# Output of a DFT surrogate for materials that may not exist (not first-principles results)

ML-r2SCAN+rVV10 run on ScIn2S4 [C2/m], (001) surface finished: ionization energy = 5.74 eV
ML-r2SCAN meta-GGA run on LiNdScAsSe3 [R3], (10-14) facet (remark: 4f levels left out) finished: ionization energy = 4.85 eV